Learned estimates of DFT results for known or invented materials

We ran ML-DFT-r2SCAN on LiAg6Au (Fm-3m) and found that its permittivity at 633 nm (ε2) is 1.9.

We ran ML-DFT-r2SCAN on Hf3PdFe8 (R3m) and found that its resistivity times mean free path along best axis is 19.2 ×10⁻¹⁶ Ω m².

When Y6PtAg5 (Cmmm) is calculated with ML-DFT-r2SCAN, the unscreened plasma energy of free electrons is 4.31 eV.

When BaMn2As2 (I4/mmm) is calculated with ML-r²SCAN+rVV10, the widest phonon gap is 6 cm-1.

When a (001) slab of Ca3AlP3 (Pnma) (from the bulk band edges) is calculated with ML-DFT-HSE06, the electron affinity is 1.26 eV.

When Sr4Zn3Al (I4/mmm) is calculated with ML-DFT-r2SCAN, the plasmonic quality −ε1/ε2 at 633 nm is 0.47.

We ran ML-DFT-r2SCAN on CeLaRu (Cmcm) and found that its resistivity times mean free path along best axis is 16.2 ×10⁻¹⁶ Ω m².

We ran ML-DFT-r2SCAN on Rh2NbIn (I4/mmm) and found that its width of hyperbolic range is 0.000 eV.

When Sr2Al2GeO7 (P2_1) is calculated with ML-DFT-r2SCAN, the largest harvesting figure is 1.28 GPa.

We ran ML-r²SCAN with HSE06's shift on a-ZnO–In2O3–WO3–SiO2 (62.1 mol% ZnO, 13 mol% In2O3, 13.6 mol% WO3, 11.3 mol% SiO2) (remark: a learned potential made the glass; this method failed a lab check) and found that its refractive index at 633 nm is 1.984.

We ran ML-r²SCAN shifted to the HSE06 gap on Ba2GdSbO6 (I4/m) and found that its efficiency of an ideal solar cell 0.5 μm thick by direct absorption is 0.0 %.

We ran ML-r²SCAN+rVV10 on a film of TiAl(101) on FeB-structured HfSi(210) and found that its spacing is 2.02 Å.

When Hf3CuB3Ge2 (P-62m) is calculated with ML-DFT-r2SCAN, the resistivity times mean free path along worst axis is 42.9 ×10⁻¹⁶ Ω m².

We ran ML-r²SCAN+SOC on Sr2AcPaP4 (P2/m) and found that its r2SCAN gap with the coupling is 0.58 eV.

We ran ML-DFT-r2SCAN on Y2Ni9In (Cmmm) and found that its reflectance (450 nm) is 57.0 %.

We ran ML-DFT-r2SCAN on Ni6CoAl (P4/mmm) and found that its daylight through a 10 nm film is 19.2 %.

When YV4Sc3 (I4_1/a) is calculated with ML-DFT-r2SCAN, the states at the Fermi level is 0.85 per eV per atom.

We ran ML-DFT-r2SCAN on Y2Ni4PtGe3 (P-4m2) and found that its reflectance (550 nm) is 53.4 %.

When a film of Ir(001) on CrB-structured TaB(101) is calculated with ML-r²SCAN+rVV10 (remark: this method failed a lab check), the work of adhesion (at most twice the metal's surface energy) is 5.4 J/m².

We ran ML-r²SCAN+rVV10 shifted to the HSE06 gap on BaSn2S3 (C2/c) and found that its birefringence at long wavelengths is 0.264.

When La4Pd3Rh4Au3 (Immm) is calculated with ML-DFT-r2SCAN, the sunlight absorbed by an opaque piece is 44.1 %.

We ran ML-r²SCAN+rVV10 on C15 KBi2 and found that its lowest plasmon is 5.9 eV.

When Cs2Ba2B10O17(OH)2 (C2) is calculated with ML-DFT-r2SCAN, the longitudinal sound speed is 5.03 km/s.

We ran ML-r²SCAN+SOC on Pb13H12O2 (P-1) and found that its valence spin splitting is 0.00 meV.

We ran ML-DFT-r2SCAN on Ti3In2S (P6_3/mmc) and found that its width of hyperbolic range is 0.000 eV.

We ran ML-DFT-HSE06 on Sr on the Cs site (Sr_Cs) in Cs2CuP (Cmcm) (remark: further charges may be stable) and found that its transition level below conduction band (+1/0) is 0.01 eV.

We ran ML-DFT-r2SCAN on AgScGa6 (C2/m) and found that its reflectance (450 nm) is 70.2 %.

When ordered ScSb0.75As0.25 (Cmmm) is calculated with ML-DFT-r2SCAN, the bulk over shear modulus is 1.67.

When Sc2CoRh (P4/mmm) is calculated with ML-DFT-r2SCAN, the mean sound speed is 3.54 km/s.

We ran ML-r²SCAN shifted to the HSE06 gap on ZnErAsO (P6_3mc) and found that its efficiency of an ideal solar cell 0.5 μm thick by direct absorption is 12.7 %.

When Ag10BiSb6Pd26 (C222) is calculated with ML-DFT-r2SCAN, the reflectance (633 nm) is 60.9 %.

When CoVO4 (P-1) (T = 300 K) is calculated with ML-DFT-r2SCAN, the lattice thermal diffusivity is 4.2 mm²/s.